Estimated by a model fitted to DFT

- trigonal Ta₂N(0001)/trigonal ZrSe₂(0001) interface: ML-estimated r2SCAN+rVV10 (remark: this method failed a lab check: work of separation) ideal work of separation (W_sep) 1.98 J/m^2
- tetragonal ThSiO₄(100)/tetragonal CaCrO₄(100) interface: ML-estimated r2SCAN+rVV10 ideal work of separation (W_sep) 1.46 J/m^2
- TiAl(101) on Zr-ended Zr₂SnC(0001) (211 MAX structure): ML-estimated r2SCAN+rVV10 (remark: this method has passed no lab check, and failed one on pairs that react) separation work 3.63 J/m^2
- Pmmn TaNi3(001) on Pm-3m Ca3BiN(110): ML-estimated r2SCAN+rVV10 (remark: this method failed a lab check: work of separation) ideal work of separation (W_sep) 1.49 J/m^2
- hexagonal V₂AlC(0001)/cubic LaMg₃(111) interface: ML-estimated r2SCAN+rVV10 ideal work of separation (W_sep) 2.88 J/m^2
- Cmcm ScGe2(010) on R-3m MgCN2(01-12): ML-estimated r2SCAN+rVV10 (remark: this method failed a lab check: work of separation) ideal work of separation (W_sep) 0.94 J/m^2
- orthorhombic Mo₂C(010)/cubic Ir(111) interface: ML-estimated r2SCAN+rVV10 ideal work of separation (W_sep) 5.35 J/m^2
- cubic Cs(110)/tetragonal Mo₃B₂(201) interface: ML-estimated r2SCAN+rVV10 ideal work of separation (W_sep) 1.03 J/m^2